ML-r²SCAN gives amorphous Mg54Si41Ti5 oxynitride with 10% N (remark: a learned potential made the glass) an estimated bandgap energy with band tails included of 3.1 eV.

ML-r²SCAN predicts that amorphous Se96Ti4 oxynitride with 18% N (remark: a learned potential made the glass) has an estimated bandgap energy with band tails included of 2.4 eV.